Rough figures, taken from calculations and perturbed at random.

When the Hᵢ-Mg(Zr) associate in m-zirconium(IV) oxide is treated with approximate HSE06, the pair binding energy (Fermi level in the middle of the gap, isolated defects minus complex) is 0.92 eV.
In this work, the pair binding energy (neutral pair from neutral constituents, isolated defects minus complex) for the O(C)-O(C) associate in β-carborundum at the approximate HSE06 level is 0.66 eV.
Next is Ge on Al's site next to a vacancy of N in wurtzite AlN (P63mc) (remark: a lower state of Ge_Al–v_N(-3) may be missing), where approximate HSE06 puts the ε(2-/3-) − Ev at about 4.86 eV.
What does approximate r2SCAN give for the valence-band edge of Ge above that of Si₀.₂₅Ge₀.₇₅ of the interface of Ge on Si0.25Ge0.75(001) (remark: the alloy is an ordered stand-in)? 0.2 eV.
For the interface between largely disordered Sc₃W and a-ZrO₂ (remark: a learned potential made the glass), we find the approximate r2SCAN rigid work of separation to be about 5.44 J m⁻².
The entry for Nb migration by the vacancy mechanism in W (Im-3m, bcc, on W's site, paired with a vacancy of W) records the approximate r2SCAN vacancy formation energy E_f as 3.63 eV.
System: MnIr(110) grown on TaSb₂(201̄); functional: approximate r²SCAN+rVV10; W_sep: about 3.4 J m⁻².
Note on TaSb₂(001)/TaRuSb(110) (remark: this method failed a lab check: a barrier's change between two metals on one substrate): n-SBH with approximate r²SCAN+rVV10 with HSE06 band edges is about 0.27 eV.
Question: For the Ga(Ti)-Ga(Ti) associate in rutile titanium(IV) oxide (#136) (remark: sensitive to the host's soft mode; Ga_Ti–Ga_Ti can rearrange into a lower defect), what is the pair binding energy (neutral pair from neutral constituents, isolated defects minus complex) in approximate HSE06? Answer: about 0.5 eV.
Modelling the Beᵢ-Mn(Ga) associate in wurtzite gallium mononitride (#186) with approximate HSE06, one finds that the pair binding energy (neutral pair from neutral constituents, isolated defects minus complex) is about 2.61 eV.
Turning to O on C's site next to a vacancy of C in 4H-SiC (P63mc), the approximate r2SCAN pair binding energy (O(C)• + V(C)× -> (O(C)–V(C))•, isolated defects minus complex) amounts to about 2.34 eV.
The approximate HSE06 metastable Ec − ε(6+/5+) for the Ta(Hf)-S(O) associate in monoclinic hafnium(IV) oxide (remark: S_O–Ta_Hf(+5) may not be converged; the host may rearrange around S_O–Ta_Hf(+5); a level of S_O–Ta_Hf may be missing) is about 5.45 eV.
The approximate HSE06 number for the dopant energy on the Si sublattice deep inside Si₀.₂₅Ge₀.₇₅, relative to the primary interface site of gallium replacing germanium or silicon at the interface between the Ge layer and the Si₀.₂₅Ge₀.₇₅(001) substrate (1.59 × 10¹⁴ atoms per square centimeter) (remark: the alloy is an ordered stand-in) is about 0.05 eV.
Approximate r2SCAN puts the dopant energy when replacing indium in the seventh atomic layer on the InP side, referenced to the principal interface site for zinc substituted for aluminum or indium at the interface between In₀.₅Al₀.₅As and the InP(001) substrate (1.43 × 10¹⁴ atoms per square centimeter) at 0.10 eV.
Note that the approximate HSE06 Ec − ε(2+/+) for the Oᵢ-Ga(Al) associate in sapphire (aluminum(III) oxide) (remark: the host may rearrange around Ga_Al–O_i(+2)) is about 7.9 eV.
Estimated pair binding energy (Fermi level at the conduction band minimum, isolated defects minus complex) for As on Ga's site next to S on As's site in zinc-blende GaAs (F-43m) (approximate HSE06): about 1.1 eV.
When the Hᵢ-C(O) associate in m-zirconium(IV) oxide is treated with approximate HSE06, the metastable Ec − ε(4+/3+) is 2.75 eV.
